Estimates for ideal, clean interfaces

With ML-predicted r²SCAN+rVV10, we obtain for Pm-3m BaMoO3(110) on Fd-3m ZnGa2O4(110) (remark: this method failed a lab check: work of separation) a work of separation W_sep of 2.7 J m-2.
Calculations on the B₆O(01-12)/triclinic HfZrO₄(001) [baddeleyite (001)] interface with ML-predicted r²SCAN+rVV10 yield a work of separation W_sep of 3.6 J m-2.
Calculations on the LaSF(001)/orthorhombic SrZrO₃(010) interface with ML-predicted r²SCAN+rVV10 yield a work of separation W_sep of 1.2 J m-2.
With ML-predicted r²SCAN+rVV10, we obtain for C2/m TaAs2(10-1) on P-3m1 Pr2O2S(0001) (remark: this method failed a lab check: work of separation) a work of separation W_sep of 0.8 J m-2.